Surrogate-model predictions

crystal  symmetry  system  theory  remark  result
GeO2  -  B on interstitial sites carrying total charge +3, rutile  ML-predicted r2SCAN  -  migration energy 1.01 eV
bulk hexagonal BN  -  nearest-neighbour pair of Sr on the B sublattice and the H_i defect  ML-predicted HSE06  -  binding energy (positive if they attract) (between neutral defects) 5.25 eV
4H-SiC  -  N on Si's site next to interstitial Cu  ML-HSE06  -  binding energy at E_F = mid-gap 0.92 eV
bixbyite Sc2O3  -  Ti on the Sc sublattice and one Ca atom in place of a host Sc atom side by side  ML-predicted HSE06  -  binding energy (positive if they attract) (Ca_Sc(-1) + Ti_Sc(0) → Ca_Sc–Ti_Sc(-1)) 0.11 eV
ZrO2  -  Ge interstitial carrying total charge +2, monoclinic  estimated r2SCAN  -  diffusion barrier 2.9 eV
α-Al2O3  -  Na on Al's site next to interstitial Cu  ML-predicted HSE06  -  association energy for Na_Al(0) + Cu_i(+2) → Na_Al–Cu_i(+2) 1.67 eV
Si  Fd-3m  interstitial La atom [+1], diamond-cubic  estimated r2SCAN  -  migration barrier 1.51 eV
SnO2  P42/mnm  Y substituting Sn and migrating via a Sn vacancy in charge state -5, rutile  ML-predicted HSE06  -  migration barrier 2.78 eV
wurtzite BeO  -  Li on Be's site next to P on Be's site  ML-predicted HSE06  shallow levels aren't counted  -2/-4 thermodynamic level (from VBM) 8.91 eV
α-quartz SiO2  P3221  Zr in place of one Si atom beside As replacing an O atom  ML-estimated HSE06  shallow levels aren't counted  +2/+1 ionization level above the VBM 1.64 eV
β-Ga2O3  -  Na_Ga-Ga_i pair  ML-estimated HSE06  -  binding energy (positive if they attract) (between neutral defects) 8.06 eV
germanium  -  Ni interstitial [+2]  ML-predicted HSE06  -  rate-limiting migration barrier 0.49 eV
β-Si3N4  P63/m  Al on Si's site next to Na on Si's site  ML-predicted HSE06  shallow levels aren't counted  -3/-4 ionization level above the VBM 3.49 eV
TiO2  P42/mnm  Mo migration by the interstitial mechanism, rutile, charge +6  surrogate HSE06  -  kinetic barrier to long-range diffusion 1.33 eV
C-type Y2O3  -  1NN complex of a single Mn atom replacing Y with the Ge-on-Y substitution  surrogate HSE06  shallow levels aren't counted  thermodynamic charge transition level (0/-2) from the valence band 3.89 eV
bixbyite In2O3  -  interstitial Sr atoms carrying total charge +2  estimated r2SCAN  -  rate-limiting migration barrier 1.73 eV
zinc-blende GaP  -  substitutional Li on the Ga site in the first coordination shell of the Se-on-P substitution  surrogate HSE06  -  binding energy (positive if they attract) (between neutral defects) 3.03 eV
InGaZnO4  P2/m  1NN complex of the Sn_Ga substitutional defect with Fe substituting for Ga, an ordered alloy  ML-estimated HSE06  -  equilibrium binding energy at the valence band's top -0.26 eV
HfZrO4  Pc  vacancy of Hf next to a vacancy of Hf, an ordered alloy  ML-HSE06  shallow levels aren't counted  energy of the -3/-4 transition above the valence band top 2.1 eV
zinc-blende ZnS  -  mobile interstitial As with charge +3  surrogate HSE06  -  kinetic barrier to long-range diffusion 1.25 eV
monoclinic HfO2  P21/c  Ti on Hf's site next to interstitial Co  ML-HSE06  -  binding energy for Ti_Hf(0) + Co_i(+3) → Ti_Hf–Co_i(+3) 0.48 eV
Ru  -  Ru-site P with an adjacent Ru vacancy, hcp  estimated r2SCAN  -  kinetic barrier to long-range diffusion 1.77 eV
fluorite CeO2  -  complex of an interstitial Be atom and substitutional Te on the O site at nearest-neighbour separation  ML-estimated HSE06  -  pair binding energy at total charge +2 0.52 eV
rhombohedral LaAlO3  -  first-neighbour pair formed by Si substituting for La and a single N atom replacing O  estimated HSE06  -  binding energy (positive if they attract) (N_O(+4) + Si_La(+1) → N_O–Si_La(+5)) 1.35 eV